Estimates, from a fitted model

# ML-estimated band gap [eV]; ML-estimated thermal conductivity κ [W/m·K]; ML-estimated modulus of compression [GPa]; ML-estimated formation enthalpy [eV/atom]
SrZnGeSe4 2.45, 1.0, 35, -1.06
Ba2MnAg1.7856Au0.0744Se2O2 1.22, 1.2, 61, -1.72
Ag4 Se16 Sn7 0.77, 0.8, 51, -0.38
IrS (iridium monosulfide) 0.82, 32, 190, -0.36
Ag1 Al1 Se6 Sn2 1.68, 0.57, 31, -0.55
As1 Cu1 Na1 Se4 1.29, 0.9, 23, -0.38
Sr0.8Pb0.2CuO2 1.09, 2.3, 90, -1.78
Pb0.8Ba0.2Se 0.71, 0.80, 47, -0.84
GaAs0.98Bi0.02 1.22, 20, 73, -0.39
Na0.616Sr0.3Li0.084Ti0.6Nb0.4O3 3.27, 1.8, 120, -3.01
Si3AlAgSe8 2.76, 0.69, 33, -0.63
SrLa2Si2Ag2S9 3.01, 0.72, 56, -1.48
Zn0.99Cd0.01O 3.18, 27, 140, -1.80
La0.9312Y0.0288ScO3 5.86, 4.2, 170, -3.92
TlNb0.6Ta2.4Bi4O12 3.05, 1.1, 90, -2.07
Gd1 In3 O6 3.29, 6.5, 160, -2.39
Fe1 K1 O6 Os2 0.42, 4.7, 170, -1.38
NaY0.96Br0.04CO3F2 6.06, 2.3, 69, -2.87
Ga1 Li1 O8 Te2 3.69, 8, 140, -1.52
Cs0.4Na1.6HgSe2H4O2 2.25, 0.8, 20, -0.86
Mo2O3 1.83, 22, 210, -1.90
Cs0.9Tl0.1F 7.05, 0.45, 23, -2.72
Dy1 K2 Mo3 Na1 O12 3.78, 1.5, 39, -2.41
Li0.15Na0.85ZrCuS3 1.53, 1.2, 49, -1.39
NaDyZnTe3 (Cmcm) 1.61, 0.9, 27, -1.13
Cr1 O6 Rb1 Te2 2.71, 1.3, 43, -1.64
Cl26 Fe4 Li9 Rb6 2.47, 1.1, 19, -1.80
Ag1 Na1 Se1 1.17, 0.78, 41, -0.68
Ba6Ga2Ge0.6Sn0.4Se11 2.01, 0.67, 35, -1.68
Dy2S2.6O0.4 2.73, 1.8, 90, -2.61
KP3O5 5.51, 3.1, 21, -2.17
Fe1.08Te0.67Se0.33 0.53, 2.8, 36, -0.22